All results below come from a machine-learned surrogate that estimates what the named method would give; none is a calculation or measurement. Some random noise has been added.

Note that the surrogate r2SCAN energy of segregation (dopant at the optimal interface site minus dopant in the semiconductor) for the Ni interstitial placed at the HfGe-on-Si (111) interface (remark: an idealized interface) is -2.04 eV.
For the binding energy (positive if they attract) (between neutral defects) for S on Ge's site next to interstitial O in zinc-blende SiGe (F-43m, an ordered alloy), the surrogate HSE06 value is about 1.85 eV.
Surrogate r2SCAN | Pd (001) on YOF (0001) (rhombohedral oxyfluoride structure) with a sheet density of 1.3e15 S atoms per cm² where the two meet (remark: not checked against measurements) | work of separation | about 0.08 J/m2
In surrogate r2SCAN, the dopant segregation energy (positive if the dopant prefers the semiconductor interior to every interface site) associated with a single Ti interstitial at the interface of Si (110) with an overlayer of NbPt₂ (remark: an idealized interface) is -1.8 eV.
Surrogate HSE06 | a H–N defect pair (H_Si–N_Ge) in zinc-blende SiGe (an ordered alloy) | binding energy of the complex (> 0 is attractive) for neutral pair from neutral constituents | about 3.0 eV
The entry for a substitutional Sn atom at the junction of amorphous Zr₀.₆Tm₀.₄O₁.₅₄N₀.₁₇ and Si (100) (remark: an idealized interface; a learned potential made the glass) records the surrogate r2SCAN interfacial segregation energy as -0.3 eV.
In this work, the energy of segregation (dopant at the optimal interface site minus dopant in the semiconductor) for In substituting for Si at the buried interface of LaB₆-covered Si (111) (remark: an idealized interface) at the surrogate r2SCAN level is about -1.8 eV.
For the binding energy (positive if they attract) (between neutral defects) of a Fe–Hf defect pair (Feᵢ–Hf_Ge) in zinc-blende Si₀.₅Ge₀.₅ (ordered alloy structure), surrogate HSE06 yields about 1.71 eV.
The surrogate r2SCAN interface segregation energy (lowest-energy interface site minus semiconductor bulk site) for In occupying one Si site at an interface site in the amorphous SiO₁.₂₂N₀.₅₂/Si (100) stack (remark: an idealized interface; a learned potential made the glass) is about 0.0 eV.
The surrogate HSE06 data give the E_b (isolated defects minus complex) for neutral defects for the Cl_O-Cr_i complex in θ-Al2O3 (C2/m) as -0.6 eV.
Note on Nb on Mo's site next to interstitial Zr in 2H-MoS2 (P63/mmc): binding energy (positive if they attract) (between neutral defects) with surrogate HSE06 is about 1.46 eV.
The dopant segregation energy (positive if the dopant prefers the semiconductor interior to every interface site) obtained with surrogate r2SCAN for the Cu_i defect at an interface site in the amorphous Ga₀.₉Al₀.₁O₁.₅/Si (100) stack (remark: an idealized interface; a learned potential made the glass) is 0.3 eV.
We consider the Y–Mo complex (Y_Si–Mo_i) in diamond cubic Si, for which the surrogate HSE06 binding energy Eb (energy cost of separating the pair) for neutral pair from neutral constituents is 2.2 eV.
